Estimates, from a fitted model

For each compound: ML-estimated high-frequency dielectric constant; ML-estimated characteristic Debye temperature [K]
Cd0.84Zn0.16Se | 6.2, 192
KHg3F7 | 2.65, 180
Nb2NiS5 | 22.7, 300
NbTlGe3O9 | 3.56, 355
Hg5I2O4 | 5.7, 125
N0.92C0.08 | 2.53, 200
ZnBaPr2O5 | 4.35, 375
Cd2BaO3 | 4.66, 315
ScI3 | 4.79, 134
CsSiNO | 3.20, 284
TaScO4 | 4.56, 510
Ga0.5Al0.5F3 | 1.98, 518
Ag2V2Ce2O9 | 4.27, 319
Fe2.128Os0.532Al0.19O4 | 7.0, 484
V4SiSe8 | 12.0, 275
Au2Fe3ZnF17 | 2.79, 259
Mg0.89Fe0.11O | 3.16, 845
Na0.15Ag0.85F | 2.93, 199
FeH6BrO4 | 3.06, 319
TlP2I7 | 6.7, 106
Os2Cs7Br15 | 3.32, 105
NbZn3PO8 | 3.47, 410
RbAlSiW2O10 | 3.08, 367
Zn2Na2TeF12 | 1.92, 301
MnBi0.2Sb1.8Te4 | 30.0, 165
ZrCeBa2O6 | 4.34, 426
Hg2SbI | 9.1, 108
PrOs3.25Ru0.75P12 | 16.9, 505
In0.54TeS0.46 | 11.1, 168
BiAsTeO2 | 14.5, 233
Ca0.06Sn0.94P2S6 | 6.3, 225
Mg2BeBr2Cl4 | 2.90, 216